Estimates from a network trained on simulations (not first-principles results):

1. Ti11B24As [R-3m]: ML-DFT-r2SCAN predicted band-gap energy (incl. SOC) 0.00 eV
2. trigonal Cu3ZnAl7Mg5La [P3m1, no. 156]: ML-DFT-r2SCAN predicted band-gap energy (incl. SOC) 0.00 eV
3. trigonal Sn3Zr3Te3As4S12 [P-3, no. 147]: ML-DFT-HSE06 predicted band-gap energy (incl. SOC) 1.07 eV
4. Sr8TiB7TeAs7O40 [P-1]: ML-GW (G0W0@r2SCAN) predicted band-gap energy (incl. SOC) 5.65 eV
5. orthorhombic FeInO2 [Pbca, no. 61]: ML-DFT-HSE06 predicted band-gap energy (incl. SOC) 1.56 eV
6. orthorhombic Ta3O7F [Pnma, no. 62]: ML-DFT-HSE06 predicted band-gap energy (incl. SOC) 3.99 eV
7. orthorhombic Ga4Cr4Sm3 [Immm, no. 71]: ML-DFT-r2SCAN (remark: 4f levels left out) predicted band-gap energy (incl. SOC) 0.00 eV
8. Cs6KHg2IBr10 [P21]: ML-DFT-HSE06 predicted band-gap energy (incl. SOC) 3.39 eV